{"compound": "SrGe2O6", "space_group": "#62", "system": "neutral V_O center, under oxygen-rich conditions", "method": "ML-r2SCAN meta-GGA", "E_form [eV]": 0.6}
{"compound": "Hf2NiRu2Si", "space_group": "Cmcm", "method": "ML-DFT (PBEsol)", "B_0 [GPa]": 221}
{"compound": "Ag3PS4", "space_group": "#31", "system": "H_i center", "method": "an ML model of the study of a defect (r²SCAN, against HSE06's band edges)", "remark": "further charges may be stable", "E_form (mid-gap Fermi level, growth conditions favoring the defect) [eV]": 1.5}
{"compound": "a-Al–Zr–O (38.6 at.% Al, 1.2 at.% Zr and 60.2 at.% O)", "method": "ML-r²SCAN with HSE06's shift", "remark": "a learned potential made the glass; this method failed a lab check", "predicted optical gap E_opt from Tauc extrapolation [eV]": 5.7}
{"compound": "Na3ReF7", "space_group": "Cm", "method": "ML-HSE06 hybrid DFT", "predicted band gap [eV]": 4.0}
{"compound": "MgGa2O4", "space_group": "#227", "system": "(100) surface", "method": "ML-DFT-LDA", "E_surf [J m-2]": 1.5}
{"compound": "Na2PaSI5", "space_group": "#107", "method": "ML-r²SCAN+rVV10", "hole effective mass [m₀]": 1.6}
{"compound": "Sm2SnSb", "space_group": "#166", "system": "(10-14) surface", "method": "ML-r2SCAN meta-GGA", "E_vac − E_F [eV]": 4.1}
{"compound": "LaRh (001) contact on HgCdTe2 (100) [zincblende (110)]", "method": "ML-r²SCAN+rVV10 with HSE06 band edges", "remark": "this method failed a lab check", "barrier height Φ_Bn [eV]": -0.3}
{"compound": "ordered HfZn1.5Hg0.5AgSe5", "space_group": "#59", "method": "ML-r²SCAN+rVV10", "bare plasma frequency ω_pl [eV]": 1.6}
{"compound": "Pt (001)/SiO2 (101) (α-cristobalite type)", "method": "ML-r²SCAN+rVV10 with HSE06 band edges", "barrier height Φ_Bn [eV]": 4.6}
{"compound": "Nd2Ir2O7", "space_group": "Cmc21", "method": "ML-r2SCAN meta-GGA", "B_0 [GPa]": 180}
{"compound": "Ta3Zr on amorphous Al2O3 with 7 O/nm² between them", "method": "ML-r2SCAN meta-GGA", "remark": "a learned potential made the glass", "unrelaxed work of separation [J m-2]": 2.2}
{"compound": "LaICl2", "space_group": "#6", "method": "ML-r²SCAN+rVV10", "hole effective mass [m₀]": 1.5}
{"compound": "Cd3Ti2O7", "space_group": "Cmc21", "method": "ML-HSE06 hybrid DFT", "predicted band gap [eV]": 3.6}
{"compound": "C14H18Br4GeN2", "space_group": "#12", "system": "Ge vacancy migration, ion charge: 1, path: the easiest", "method": "ML-r²SCAN+rVV10 on a learned potential's paths", "migration energy [eV]": 1.2}
{"compound": "Si3N4", "space_group": "P63/m", "system": "Sb on Si's site", "method": "an ML model of the study of a defect (r²SCAN, against HSE06's band edges)", "remark": "further charges may be stable", "E_form (mid-gap Fermi level, growth conditions favoring the defect) [eV]": 4.8}
{"compound": "film of KI (100) on zinc-blende AgBr (100), lattice match 2", "method": "ML-r²SCAN+rVV10", "remark": "this method failed a lab check", "work of separation per unit area [J m-2]": 0.4}
{"compound": "CaRh2Al4", "space_group": "P4/ncc", "system": "Al and Rh on each other's sites, charge: 0", "method": "ML-r2SCAN meta-GGA", "E_f (close antisite pair) [eV]": 1.4}
{"compound": "a-GaGeTeS (atomic ratio Ga:Ge:Te:S = 4:2:45:49)", "method": "ML-r²SCAN+rVV10", "remark": "a learned potential made the glass", "Young's modulus E [GPa]": 18}
{"compound": "CsK2Rb3Ag6Te3Se", "space_group": "R-3m", "method": "ML-r²SCAN+rVV10", "electron effective mass [m₀]": 0.4}
{"compound": "interface of AlSb0.0625As0.9375 with Al0.6875In0.3125As grown on GaSb(110)", "method": "ML-HSE06 with spin–orbit coupling", "remark": "this method failed a lab check", "conduction-band edge of In0.3125Al0.6875As above that of AlAs0.9375Sb0.0625 [eV]": -0.1}
{"compound": "Nd3Cu3Sb4", "space_group": "#7", "method": "ML-r²SCAN+rVV10", "modulus of elasticity in shear [GPa]": 50}
{"compound": "Pb2ZrTiO6 (110) [perovskite (100)]/NaF (100) heterostructure", "method": "ML-r²SCAN+rVV10 with HSE06 band edges", "valence-band edge of Pb2ZrTiO6 above that of NaF [eV]": 3.8}